Machine-learning estimates for materials that may not exist (not simulated directly).

formula; space group; system; method; remark; result
Cu; -; Ti at infinite dilution; ML-r2SCAN; -; heat of solution ΔH_sol from the pure element 0.26 eV
Rb2TbFeCuH9; P-3m1; -; ML-r2SCAN; 4f levels left out; predicted energy band gap 0.92 eV
Ga in the Ag matrix (T = 600 K); -; -; ML-r2SCAN; -; Gibbs free energy of grain boundary segregation -0.19 eV
Cs2CuCl4; Cmce; -; ML-HSE06; -; predicted energy band gap 2.65 eV
AgCuSc2O4; P2/c; (001) surface; ML-r2SCAN+rVV10; -; IP 4.89 eV
73Al2O3–27Bi2O3 glass (mol%); -; -; ML-r2SCAN+rVV10; a learned potential made the glass; formation energy relative to the pure elements -2.71 eV/atom
cubic LaRu2(100) contact on tetragonal BPO4(100), fit 2; -; -; ML-r2SCAN+rVV10 with HSE06 band edges; this method failed a lab check; Ec − EF at the interface 2.78 eV
La6In3Sn3O8(01-11) surface; P-3m1, #164; -; ML-r2SCAN; -; electron work function 3.09 eV